Machine-learning estimates, not calculations

R-3c InF3(10-14) on P42/mnm MgF2(110) by surrogate r²SCAN+rVV10 -> interfacial work of separation 1.09 J/m²
film of rhenium(0001) on N-terminated ε-TaN-structured tantalum nitride (11$\bar{2}$1) by surrogate r²SCAN+rVV10 (remark: this method has passed no lab check, and failed one on pairs that react) -> interfacial work of separation 3.55 J/m²
P4/mbm Nb3B2(100) on F-43m DyNiSb(110) by surrogate r²SCAN+rVV10 (remark: this method failed a lab check: work of separation) -> interfacial work of separation 3.08 J/m²
film of silver(110) (Fm$\bar{3}$m) on zinc tungstate (010) (P2/c) by surrogate r²SCAN+rVV10 (remark: this method failed a lab check: work of separation) -> interfacial work of separation 0.68 J/m²
film of ScPt$_{3}$(100) (Pm$\bar{3}$m) on HfPdSn(100) (F$\bar{4}$3m) by surrogate r²SCAN+rVV10 (remark: this method failed a lab check: work of separation) -> interfacial work of separation 3.69 J/m²
film of TbZn(100) (Pm$\bar{3}$m) on tantalum ditelluride (20$\bar{1}$) (C2/m) by surrogate r²SCAN+rVV10 -> interfacial work of separation 1.98 J/m²
film of iron(110) (Im$\bar{3}$m) on Ru$_{5}$Si$_{3}$(100) (Pbam) by surrogate r²SCAN+rVV10 -> interfacial work of separation 4.55 J/m²
film of copper(001) on yttrium disilicate (111) by surrogate r²SCAN+rVV10 (remark: this method failed a lab check: a work of adhesion's change between two substrates) -> interfacial work of separation 0.92 J/m²
film of terbium arsenide (100) (Fm$\bar{3}$m) on nickel(II) sulfide (02$\bar{2}$1) (R3m) by surrogate r²SCAN+rVV10 -> interfacial work of separation 1.27 J/m²
P63/mmc MnAs(10-10) on C2/c GdNbO4(110) by surrogate r²SCAN+rVV10 (remark: this method failed a lab check: work of separation) -> interfacial work of separation 0.61 J/m²
film of Nb$_{3}$Al$_{2}$C(110) (P4$_{1}$32) on lanthanum(111) (Fm$\bar{3}$m) by surrogate r²SCAN+rVV10 -> interfacial work of separation 3.03 J/m²
film of strontium bismuth tantalate (100) (Cmc2$_{1}$) on thorium oxyselenide (001) (P4/nmm) by surrogate r²SCAN+rVV10 -> interfacial work of separation 0.91 J/m²
film of SrNbO$_{3}$(010) (Pnma) on copper niobium selenide (110) (P$\bar{4}$3m) by surrogate r²SCAN+rVV10 (remark: this method failed a lab check: work of separation) -> interfacial work of separation 0.95 J/m²
film of hafnium dodecaboride (100) (Fm$\bar{3}$m) on dinickel silicide (100) (Pnma) by surrogate r²SCAN+rVV10 -> interfacial work of separation 4.23 J/m²
film of copper germanide (100) (Pmmn) on PrHg(110) (Pm$\bar{3}$m) by surrogate r²SCAN+rVV10 -> interfacial work of separation 2.21 J/m²
film of copper niobium sulfide (110) (P$\bar{4}$3m) on lithium phosphide (10$\bar{1}$0) (P6$_{3}$/mmc) by surrogate r²SCAN+rVV10 -> interfacial work of separation 1.09 J/m²
film of neodymium monosulfide (100) (Fm$\bar{3}$m) on titanium diantimonide (101) (I4/mcm) by surrogate r²SCAN+rVV10 -> interfacial work of separation 1.16 J/m²
P6/mmm HfB2(0001) on P63/mmc Ta2AlC(0001) by surrogate r²SCAN+rVV10 -> interfacial work of separation 7.87 J/m²
Sr(001) on C(001) (diamond structure) by surrogate r²SCAN+rVV10 (remark: this method failed its lab check) -> interfacial work of separation 1.79 J/m²
film of TmMg(110) (Pm$\bar{3}$m) on antimony(0001) (R$\bar{3}$m) by surrogate r²SCAN+rVV10 -> interfacial work of separation 1.53 J/m²
film of chromium tetraboride (001) (Pnnm) on platinum(100) (Fm$\bar{3}$m) by surrogate r²SCAN+rVV10 -> interfacial work of separation 5.03 J/m²
film of silicon(111) (Fd$\bar{3}$m) on RbTmO$_{2}$(10$\bar{1}$4) (R$\bar{3}$m) by surrogate r²SCAN+rVV10 -> interfacial work of separation 1.35 J/m²
film of thulium(10$\bar{1}$0) (P6$_{3}$/mmc) on La$_{4}$Ti$_{3}$O$_{12}$(10$\bar{1}$4) (R$\bar{3}$) by surrogate r²SCAN+rVV10 (remark: this method failed a lab check: work of separation) -> interfacial work of separation 2.61 J/m²
film of vanadium nitride (100) (Fm$\bar{3}$m) on silver sulfate (111) (Fddd) by surrogate r²SCAN+rVV10 (remark: this method failed a lab check: work of separation) -> interfacial work of separation 0.84 J/m²
film of HfIr$_{3}$(100) (Pm$\bar{3}$m) on strontium hafnate (010) (Pnma) by surrogate r²SCAN+rVV10 (remark: this method failed a lab check: work of separation) -> interfacial work of separation 2.76 J/m²
Im-3m Na(110) on C2/c BeP2(11-1) by surrogate r²SCAN+rVV10 (remark: this method failed a lab check: work of separation) -> interfacial work of separation 0.75 J/m²
P21/m TaSe3(10-1) on Fm-3m ThO2(111) by surrogate r²SCAN+rVV10 (remark: this method failed a lab check: work of separation) -> interfacial work of separation 0.4 J/m²
Pm-3m AuZn(100) on P63/mmc SrCuAs(0001) by surrogate r²SCAN+rVV10 (remark: this method failed a lab check: work of separation) -> interfacial work of separation 1.17 J/m²
film of MnPd(101) (P4/mmm) on lutetium(10$\bar{1}$1) (P6$_{3}$/mmc) by surrogate r²SCAN+rVV10 -> interfacial work of separation 3.4 J/m²
film of thallium iodide (111) (Cmcm) on strontium pyroniobate (010) (Cmc2$_{1}$) by surrogate r²SCAN+rVV10 -> interfacial work of separation 0.33 J/m²
Fm-3m K2S(110) on I-42d CaGeN2(110) by surrogate r²SCAN+rVV10 -> interfacial work of separation 0.61 J/m²
film of YAg(111) (Pm$\bar{3}$m) on titanium monoboride (101) (Pnma) by surrogate r²SCAN+rVV10 -> interfacial work of separation 2.81 J/m²